tetragonal Cu4ZrSe4 (I-42m)
functional: ML-HSE06 hybrid DFT
electronic part of the relative permittivity (εel): 7.43

CsVBr3 (P63/mmc)
functional: ML-r2SCAN+U+rVV10 and HSE06
electronic part of the relative permittivity (εel): 3.26

orthorhombic Rb2HfS4 (Pbca)
functional: ML-r2SCAN meta-GGA
high-frequency dielectric constant ε∞ (r2SCAN): 4.21

monoclinic CsNaThO3 (P2_1/m)
functional: ML-HSE06 hybrid DFT
electronic part of the relative permittivity (εel): 3.12

rhombohedral LiHoS2 (R-3m)
functional: ML-r2SCAN meta-GGA
electronic part of the relative permittivity (εel): 5.33

rhombohedral Fe4SiNiO5F9 (R-3)
functional: ML-HSE06 hybrid DFT
electronic part of the relative permittivity (εel): 3.56

cubic MgSe (Fm-3m)
functional: ML-r2SCAN meta-GGA
electronic part of the relative permittivity (εel): 5.81

rhombohedral Y2AlTlCuAu3S6 (R3)
functional: ML-HSE06 hybrid DFT
electronic part of the relative permittivity (εel): 6.82